However they are worded, all statements below give machine-learned estimates of the named method's results, not calculations or measurements. Some random noise has been added.

Next is the interface between Sb(0001) and X1 oxyorthosilicate-type La2SiO5(100) containing Cr at an areal density of 4.8 nm^-2 (remark: this method failed a lab check: a work of adhesion's change between two substrates), where surrogate r2SCAN+rVV10 puts the separation energy per unit area (after relaxation, impurity kept on the side that minimizes the energy) at 0.4 J/m².
The value we adopt for the surrogate HSE06 neutral-pair binding energy (positive when the pair is more stable than its separate neutral parts) of the 1NN complex of P at a site normally held by Ce with F at a site normally held by O in CeO2 (Fm-3m) is about 0.7 eV.
Our surrogate r2SCAN+rVV10 estimate of the relaxed work of adhesion for Bi(0001) in contact with ruthenium diboride-type OsB2(110) across an interface containing 11.9 B atoms per square nanometre (remark: this method has passed no lab check, and failed one on pairs that react) is about 0.99 J/m².
With the surrogate HSE06 functional, the neutral-interstitial binding energy for the Ni interstitial trapped by a complex of one vacancy and four S on adjoining lattice sites in Ge (Fd-3m) works out to 1.4 eV.
Checked the surrogate HSE06 pair binding energy (neutral charge states, negative if unbound) for Se on the Ge sublattice and an extra Ni atom between lattice sites on neighbouring sites in SiGe (F-43m) and got 0.8 eV.
The entry for the Zr_i defect attached to a vacancy whose nearest neighbours include one B in Si (Fd-3m) records the surrogate HSE06 interstitial trapping energy (energy before capture minus energy after, neutral charge states throughout) as about 4.1 eV.
If you need the sequential binding energy (energy with which the preformed neutral cluster holds one further neutral interstitial) for an extra Sc atom between lattice sites attached to a vacancy decorated with one Sn on adjacent substitutional sites in silicon, surrogate HSE06 gives about 2.77 eV.
Going by surrogate HSE06, the binding energy (cost of moving the two defects far apart, all species neutral) for a single Sc atom replacing Al in the first coordination shell of a single Hf interstitial in wurtzite AlN should be 0.4 eV.
In this work, the interfacial segregation energy (energy at the preferred interface site, taking the semiconductor interior as zero) for P substituting for Si at the buried interface of Zn (hcp)-covered Si(111) (remark: an idealized interface) at the surrogate r2SCAN level is about -1.2 eV.
The surrogate r2SCAN minimum segregation energy (interface minus semiconductor interior, at the most favourable site) for In on a host lattice site at the SiGe(110) face beneath a layer of Nb3Ge (A15) (remark: an idealized interface) is -0.8 eV.
Surrogate HSE06 | a defect pair in HfSiO4 (I41/amd) with substitutional Pd on the Si site next to the Fe_i defect (remark: all defects neutral) | defect-pair binding energy | 6.61 eV
Surrogate r2SCAN puts the energy of segregation (dopant at the optimal interface site minus dopant in the semiconductor) for one Ge atom in place of a host Si atom at the junction of TaMoN (relaxed from COD 1525430) and Si(001) (remark: an idealized interface) at -0.02 eV.
Within surrogate HSE06, the binding energy (energy released when two neutral defects form a neutral pair) for one Pt atom in an interstitial position adjacent to Re at a site normally held by Ge in germanium comes to 1.4 eV.
What does surrogate r2SCAN+rVV10 give for the work of adhesion (energy per area to part the interface into relaxed surfaces, leaving the impurity where the energy is lower) of Pd(111) on VB(111) (CrB structure) with 5.7e14 Zr atoms per square centimetre between them (remark: this method has passed no lab check, and failed one on pairs that react)? 3.5 J/m².
The surrogate r2SCAN+rVV10 data give the relaxed work of separation for a film of TiN(001) on TiO2-ended SrTiO3(001) (cubic perovskite structure) with a sheet density of 1.1e15 O atoms per cm² at the interface (remark: this method failed a lab check: a work of adhesion's change between two substrates) as 1.7 J/m2.
